Approximate values: calculated results with some random noise added.

Turning to diffusion of the Sr_Ge-V_Ge complex in rutile germanium(IV) oxide (P42/mnm, #136, charge state -6) (remark: The guest and the vacancy have formal charges of one sign, so they may repel, and be kept together only by the definition), the approximate DFT-r2SCAN E_m (3D, upper bound) amounts to 3.66 eV.
What does approximate r2SCAN (VASP, unrelaxed, k points: 3) give for the segregation energy with respect to a bulk site of a substitutional aluminum dopant at the a-Ti0.50(Si,Ge)0.50-on-Si0.5Ge0.5 contact (wide sample 3, atomic layer 3, Si site 1, neighbouring atoms: 1 Ge and 3 Si)? -0.25 eV.
For a Mo0.25W0.75S2/PtSSe van der Waals heterostructure, we find the approximate r2SCAN+rVV10 with HSE06 band edges CBM of Mo0.25W0.75S2 relative to PtSSe to be 0.29 eV.
The approximate r2SCAN+rVV10 with HSE06 band edges p-SBH for the Pt (110) [Fm-3m]/AgGaS2 (101) [I-42d] interface (remark: this method failed a lab check: a barrier's change between two metals on one substrate) is 1.5 eV.
Density functional theory with approximate DFT-HSE06 puts the pair binding energy (energy released on pairing) for neutral pair from neutral constituents for a Li-on-Zn substitution adjacent to a missing Zn atom in wurtzite zinc monoxide (P63mc, #186) (remark: a level of Li_Zn(0) may be missing; Li_Zn probably holds its hole too weakly here) at 1.12 eV.
